| compound | symmetry | system | theory | remark | result |
|---|---|---|---|---|---|
| Sc3Ti6Zn6Ga8Ni7 | No. 216 | - | ML-r2SCAN meta-GGA | - | shear elastic modulus 74 GPa |
| GeAl2Te3 | No. 162 | (0001) facet | ML-r2SCAN meta-GGA | - | VBM depth below vacuum 4.9 eV |
| CdAu2SiS4 | I-42d | - | ML-r2SCAN meta-GGA | - | shear elastic modulus 10 GPa |
| CaY2MgF10 | No. 15 | - | ML-r2SCAN+U | without LO-TO splitting | ω_max(Γ) 539 cm^-1 |
| HfZrSn2O6 | No. 2 | - | ML-r2SCAN meta-GGA | - | E_f -2.7 eV per atom |
| BaSnS2 | No. 62 | - | ML-r2SCAN+rVV10 | - | electron effective mass 0.5 m0 |
| 2L-CrOI | - | - | ML-r2SCAN+rVV10 | this method failed a lab check | separation energy per unit area 0.27 J/m2 |
| Al0.0625Ga0.9375As0.4375Sb0.5625/HgxMg1−xS (x = 0.125) heterostructure, (110) orientation, at the in-plane lattice constant of Zn0.6875Cd0.3125Se | - | - | ML-HSE06+SOC | this method failed a lab check | band offset CBM(second layer) − CBM(first layer) -0.2 eV |
| amorphous Hf69Ti31 oxide | - | - | ML-r2SCAN+rVV10 | a learned potential made the glass | energy of formation ΔEf -3.6 eV per atom |
| film of orthorhombic Mo2C(101) on cubic Mg2Sn(111) | - | - | ML-r2SCAN+rVV10 with HSE06 band edges | this method failed a lab check | φBn 0.0 eV |
| CuSb2S6 | No. 1 | - | ML-DFT (PBEsol) | - | electrical resistivity at 300 K 105 uOhm cm |
| AlSb(110)/Rh2Ge interface | - | - | ML-r2SCAN with HSE06 band edges | this method failed a lab check | φBn 1.0 eV |
| Sb2NiRh | No. 38 | - | ML-r2SCAN meta-GGA | - | estimated band gap 0.0 eV |
| Ca7Ni2 | No. 63 | - | ML-r2SCAN, quasi-harmonic to first order | - | mean linear thermal expansion coefficient at 300 K from r2SCAN 18 ×10⁻⁶ K⁻¹ |
| non-crystalline Ga–Sb–Te–Se (10 at.% Ga, 6 at.% Sb, 59 at.% Te and 25 at.% Se) | - | - | an ML model of a learned potential | - | density 5.4 g cm⁻³ |
| CdAlBr4 | No. 2 | (01-2) facet | ML-r2SCAN meta-GGA | - | VBM depth below vacuum 6.7 eV |
| YCo3GeB | No. 191 | (10-12) facet | ML-r2SCAN meta-GGA | - | surface energy γ 2.1 J/m2 |
| AlAs/In0.6875Ga0.3125As0.375P0.625 heterostructure, (001) orientation, at the in-plane lattice constant of GaAs | - | - | ML-HSE06+SOC | this method failed a lab check | band offset VBM(first layer) − VBM(second layer) -0.4 eV |
| YCoS3 | Pnma | - | ML-r2SCAN meta-GGA | - | electron effective mass 1.1 m0 |
| F-terminated diamond(100)/Ti2AlN interface | - | - | ML-r2SCAN with HSE06 band edges | this method failed a lab check | φBn 0.8 eV |
| Sc2Rh3Pd3 | No. 47 | - | ML-r2SCAN meta-GGA | - | plasma frequency 5.0 eV |
| cubic ZnAl2O4(100) covered by SnSe(010) (Cmcm) | - | - | ML-r2SCAN+rVV10 with HSE06 band edges | - | band offset VBM(film) − VBM(substrate) 4.0 eV |
| BeTe(110)/ZrIr2 interface | - | - | ML-r2SCAN meta-GGA | - | energy per unit interface area 0.9 J/m2 |
| V6AuSi | Pm-3 | - | ML-r2SCAN meta-GGA | - | electrical resistivity at 300 K 139 uOhm cm |
| orthorhombic KCuO2(010)/X1-La2SiO5(100) | - | - | ML-r2SCAN+rVV10 | this method failed a lab check | work of separation per unit area 0.7 J/m2 |
| Ba2LuScH2O4 | C2 | - | ML-r2SCAN meta-GGA | - | valence-band hole effective mass 2.4 m0 |
| Mg4ZnBi2Te5Se3 | No. 28 | - | ML-r2SCAN meta-GGA | - | isotropic average of the lattice thermal conductivity tensor at 300 K without isotopic disorder (phonon Boltzmann equation, r2SCAN meta-GGA) 2.3 W m⁻¹ K⁻¹ |
| Ca2PtInGaAs3 | No. 164 | - | ML-r2SCAN meta-GGA | - | electrical resistivity at 300 K 86 uOhm cm |
| ZrRb2 | Cmcm | (131) surface | ML-r2SCAN meta-GGA | - | surface energy γ 0.2 J/m2 |
| Ge(100)/Ni2B interface | - | - | ML-r2SCAN with HSE06 band edges | this method failed a lab check | φBn 0.6 eV |
| rock-salt KF(100)/tetragonal ZnSiAs2(110), fit 2 | - | - | ML-r2SCAN+rVV10 | this method failed a lab check | work of separation per unit area 0.2 J/m2 |
| CuSbS3 | No. 148 | cobalt interstitial defect, in the growth regime where the defect forms most readily | ML-r2SCAN+rVV10 with HSE06 band edges | further charges may be stable | formation energy (EF = Eg/2) 0.7 eV |